Machine-learning estimates for known or invented materials (not calculations):

When Y2Ca2Zn (space group C2/c) is calculated with ML-r²SCAN, the first (lowest) plasmon energy is 10.8 eV.